Values estimated by a neural network

With ML-HSE, we obtain for the (10-11) surface of Sr3ZnNb2O9 (space group P-3m1) (from the bulk band edges) a CBM depth below vacuum of 2.25 eV.
Calculations on the (210) surface of LiGaS2 (space group Pna21) (from the bulk band edges) with ML-HSE yield a CBM depth below vacuum of 2.93 eV.